Estimates for ideal, clean interfaces

[estimated r2SCAN+rVV10] NiAl(110) [Pm-3m] on Rb2O(110) [Fm-3m] (remark: this method failed a lab check: work of separation): work of separation = 1.45 J/m²
[estimated r2SCAN+rVV10] Fm-3m TiN(100) on F-43m BN(100) (remark: this method failed a lab check: work of separation): work of separation = 2.01 J/m²
[estimated r2SCAN+rVV10] P4/mmm NbRu(110) on Cmc21 Cs2S3(110) (remark: this method failed a lab check: work of separation): work of separation = 1.56 J/m²
[estimated r2SCAN+rVV10] Ag3AsS4(010) [Pmn2_1] on Bi2Te2Se(0001) [R-3m]: work of separation = 0.29 J/m²
[estimated r2SCAN+rVV10] CaZn2P2(0001) [P-3m1] on Pd3P2S8(0001) [P-3m1]: work of separation = 0.18 J/m²
[estimated r2SCAN+rVV10] Sr(10-10) [P6_3/mmc] on LiTl(110) [Pm-3m]: work of separation = 1.09 J/m²
[estimated r2SCAN+rVV10] P21/m MoTe2(001) on Pmmn CuTe(001): work of separation = 0.27 J/m²
[estimated r2SCAN+rVV10] Pt2B(10-10) [P6_3/mmc] on LaYO3(001) [Pnma] (remark: this method failed a lab check: work of separation): work of separation = 2 J/m²
[estimated r2SCAN+rVV10] La2BiO2(103) [I4/mmm] on TaB2(0001) [P6/mmm]: work of separation = 2.12 J/m²
[estimated r2SCAN+rVV10] NiAl(110) [Pm-3m] on Lu2Sn2O7(110) [Fd-3m] (remark: this method failed a lab check: work of separation): work of separation = 1.54 J/m²
[estimated r2SCAN+rVV10] rock salt-structured TaC(001) with a Zr(0001) overlayer (remark: this method has passed no lab check, and failed one on pairs that react): work of separation = 3.45 J/m²
[estimated r2SCAN+rVV10] CuRhO2(01-12) [R-3m] on ThCl4(001) [I4_1/amd]: work of separation = 0.97 J/m²
[estimated r2SCAN+rVV10] GaP(110) [F-43m] on NaErS2(0001) [R-3m]: work of separation = 0.26 J/m²
[estimated r2SCAN+rVV10] YB12(111) [Fm-3m] on Mg(10-10) [P6_3/mmc]: work of separation = 3.88 J/m²
[estimated r2SCAN+rVV10] ScSe(100) [Fm-3m] on CaSnO3(0001) [R-3] (remark: this method failed a lab check: work of separation): work of separation = 0.76 J/m²
[estimated r2SCAN+rVV10] molybdite-structured MoO3(100) with an Al3Sc(111) overlayer (remark: this method failed a lab check: a work of adhesion's change between two substrates): work of separation = 2.67 J/m²
[estimated r2SCAN+rVV10] SrTl(110) [Pm-3m] on NaLuS2(10-14) [R-3m] (remark: this method failed a lab check: work of separation): work of separation = 0.73 J/m²
[estimated r2SCAN+rVV10] Ti-ended 312 MAX-structured Ti3SiC2(0001) with a CuPd(110) overlayer (remark: this method has passed no lab check, and failed one on pairs that react): work of separation = 4.73 J/m²
[estimated r2SCAN+rVV10] B-ended aluminium diboride-structured ScB2(0001) with a Sb(0001) overlayer (remark: this method has passed no lab check, and failed one on pairs that react): work of separation = 1.44 J/m²
[estimated r2SCAN+rVV10] Fm-3m NiSi2(110) on Pnma La2TiO5(001) (remark: this method failed a lab check: work of separation): work of separation = 1.59 J/m²
[estimated r2SCAN+rVV10] HfSi(001) [Pnma] on Mo5Si3(110) [I4/mcm]: work of separation = 3.43 J/m²
[estimated r2SCAN+rVV10] R-3c Ni3C(11-23) on Fm-3m Al(100): work of separation = 3.85 J/m²
[estimated r2SCAN+rVV10] Pt2Si(112) [I4/mmm] on Ta(110) [Im-3m]: work of separation = 4.47 J/m²
[estimated r2SCAN+rVV10] Ir2P(110) [Fm-3m] on Sb2Se3(101) [Pnma] (remark: this method failed a lab check: work of separation): work of separation = 1.51 J/m²
[estimated r2SCAN+rVV10] LaCuOS(102) [P4/nmm] on Ge3N4(10-10) [P31c]: work of separation = 1.51 J/m²
[estimated r2SCAN+rVV10] I4/mmm TiGa3(112) on P2/c InNbO4(110) (remark: this method failed a lab check: work of separation): work of separation = 1.43 J/m²
[estimated r2SCAN+rVV10] BaO2(110) [I4/mmm] on NaBr(100) [Fm-3m]: work of separation = 0.44 J/m²
[estimated r2SCAN+rVV10] Tm(0001) [P6_3/mmc] on FePt(100) [P4/mmm]: work of separation = 4.42 J/m²
[estimated r2SCAN+rVV10] Cd(10-11) [P6_3/mmc] on YB6(110) [Pm-3m]: work of separation = 1.58 J/m²
[estimated r2SCAN+rVV10] Nb3B4(001) [Immm] on Hf5Si3(10-10) [P6_3/mcm]: work of separation = 4.51 J/m²
[estimated r2SCAN+rVV10] Pm-3m Ba3SnO(100) on Pm-3m TiIr3(100): work of separation = 2.73 J/m²
[estimated r2SCAN+rVV10] β-NaFeO2-structured LiGaO2(100) with a Nb(110) overlayer (remark: this method failed a lab check: a work of adhesion's change between two substrates): work of separation = 2.43 J/m²